Calculated results with some random noise added

approximate HSE06 gives a nearest-neighbor pair of a missing O atom and Mg substituting for Hf in monoclinic HfO2 a thermodynamic charge transition level (0/-1) from the valence band of 5.03 eV.